Approximate values: calculated results with some random noise added.

In the case of an O-site vacancy next to a Ca substitutional on Y in cubic O3Y2 (Ia-3, No. 206), the Eb (positive = bound) for (Ca_Y-V_O)⁺ from Ca_Y⁻ + V_O²⁺ from approximate DFT-r2SCAN is 1.22 eV.
The approximate DFT-HSE06 result for the Eb (positive = bound) for (C_Al-Y_Al)⁵⁻ from C_Al³⁻ + Y_Al⁰ + 2 e⁻ of C on Al's site next to Y on Al's site in α-Al2O3 (R-3c) (remark: C_Al–Y_Al(-5) can rearrange into a lower defect; C_Al–Y_Al(-5) has rearranged away from the named sites; the host may rearrange around C_Al–Y_Al(-5); C_Al–Y_Al(-5) may not be converged; the host may rearrange around C_Al(-3)) is about 4.0 eV.
Question: For N on O's site next to a vacancy of In in InGaZnO4 (P2/m, an ordered alloy) (remark: the host may rearrange around v_In(0)), what is the Eb (positive = bound) for (N_O-V_In)⁰ from N_O⁰ + V_In⁰ in approximate DFT-r2SCAN? Answer: about 3.15 eV.
The entry for a Ta substitutional on Hf next to a Sc substitutional on Hf in ferroelectric orthorhombic HfO2 (remark: some electrons of Sc_Hf–Ta_Hf(-5) may be the host's own; Sc_Hf–Ta_Hf(-5) may not be converged; some electrons of Ta_Hf(-4) may be the host's own) records the approximate DFT-r2SCAN Eb (positive = bound) for (Sc_Hf-Ta_Hf)⁵⁻ from Sc_Hf⁻ + Ta_Hf⁴⁻ as about -0.61 eV.
The entry for the O self-interstitial next to the O self-interstitial in α-Al2O3 (R-3c, No. 167) records the approximate DFT-HSE06 Eb (positive = bound) for EF = Ev + Eg/2 as about 0.84 eV.
Using approximate DFT-HSE06, we find that the Eb (positive = bound) for EF = Ev + Eg/2 for B on Al's site next to Li on Al's site in wurtzite AlN (P63mc) is 0.00 eV.
For a system consisting of a Mn substitutional on Ga next to a C substitutional on Ga in hexagonal GaN, the approximate DFT-HSE06 Eb (positive = bound) for (C_Ga-Mn_Ga)⁰ from C_Ga⁺ + Mn_Ga⁻ is about 1.1 eV.
In the case of a H interstitial defect next to a Li substitutional on Mg in B1 MgO, the Eb (positive = bound) for EF = Ev + Eg/2 from approximate DFT-HSE06 is 1.2 eV.
Using approximate DFT-HSE06, we find that the Eb (positive = bound) for (N_O-Ti_Hf)²⁻ from N_O⁻ + Ti_Hf⁻ for a Ti substitutional on Hf next to a N substitutional on O in zircon-type HfO4Si is about -0.6 eV.
For a P substitutional on Si next to a C substitutional on Si in α-quartz O2Si (P3_221, No. 154) (remark: the host may rearrange around C_Si–P_Si(-1)), approximate PBE0 gives the Eb (positive = bound) for (C_Si-P_Si)⁻ from C_Si⁰ + P_Si⁻ as 1.21 eV.
We consider Cl on O's site next to a vacancy of O in monoclinic ZrO2 (P21/c), for which the approximate PBE0 Eb (positive = bound) for (Cl_O-V_O)²⁻ from Cl_O⁻ + V_O⁻ is 0.45 eV.
The Eb (positive = bound) for (Al_Ga-F_i)⁻ from Al_Ga⁰ + F_i⁻ obtained with approximate DFT-HSE06 for a F interstitial defect next to an Al substitutional on Ga in GaInO4Zn (P2/m, No. 10, an ordered alloy) (remark: Al_Ga–F_i can rearrange into a lower defect; F_i can rearrange into a lower defect) is 0.33 eV.
For reference, the approximate DFT-HSE06 Eb (positive = bound) for n-type limit, EF = Ec for a P substitutional on Te next to a Cl substitutional on Te in zinc-blende CdTe is 0.62 eV.
At the approximate DFT-HSE06 level, the Eb (positive = bound) for p-type limit, EF = Ev for Zn on Cu's site next to interstitial H in Cu2O (Pn-3m) is about -0.66 eV.
The approximate DFT-HSE06 value of the Eb (positive = bound) for p-type limit, EF = Ev for Te at a substitutional site next to Al at a substitutional site in Si-I is about 1.50 eV.
